# Predictions of a model fitted to DFT (not simulated directly)

ML-r2SCAN meta-GGA run on Fe4O7S (#2) finished: optical dielectric constant calculated with r2SCAN = 4.67
ML-r2SCAN and r2SCAN+rVV10 run on AsGaMgS (#160) finished: ion-clamped dielectric constant = 6.77
ML-r2SCAN with HSE06's shift run on amorphous Ge35Te40Se25 (remark: a learned potential made the glass; this method failed a lab check) finished: estimated Tauc-plot optical bandgap = 0.71 eV
ML-r2SCAN meta-GGA run on IrLa4Pd3Ru4Sc3 (#216) finished: electron-phonon resistivity at 300 K = 28.2 μΩ·cm
ML-r2SCAN meta-GGA run on CoNbNi6 (110) (#12) finished: surface energy per unit area = 2.60 J m⁻²
ML-RPBE run on Mg2Zn (110) (#72) finished: CO adsorption energy using the revised PBE functional of Hammer, Hansen and Nørskov = -0.29 eV
ML-r2SCAN meta-GGA run on Ag2Hf (#62) finished: enthalpy of formation = 0.01 eV/atom
ML-HSE06 hybrid DFT run on AgPd2 (#59) finished: estimated E_gap = 0.00 eV
ML-r2SCAN+rVV10 with HSE06 band edges run on In2MoO10Te2 (#14), Mg-for-In substitution (MgIn), growth conditions giving the lowest defect formation energy (remark: further charges may be stable) finished: formation energy ΔEf with the Fermi level at the center of the bandgap = 0.55 eV
ML-r2SCAN meta-GGA run on amorphous Co55Y25B20 (remark: a learned potential made the glass) finished: volumetric mass density = 6.53 g/cm^3
ML-HSE06 hybrid DFT run on Sr3ZnTeS3 (Pnma) finished: estimated E_gap = 2.69 eV
ML-r2SCAN+rVV10 with HSE06 band edges run on monoclinic MoTe2(001)/tetragonal ZnIn2Te4(100) Schottky contact (remark: this method failed a lab check) finished: n-type SBH = 0.41 eV
ML-r2SCAN meta-GGA run on BiIn3Na12Pu2S15 (11-2) (#12) finished: ionization potential = 3.98 eV
ML-HSE06, on the structure from r2SCAN run on B3FeO6 (#2) finished: ion-clamped dielectric constant = 2.99
ML-r2SCAN+rVV10 run on Cu2O4SiSr (#147) finished: hole effective mass mh* = 6.2 m0
ML-r2SCAN meta-GGA run on Al4Dy2Ge2Pt (001) (#6) finished: vacuum work function = 3.49 eV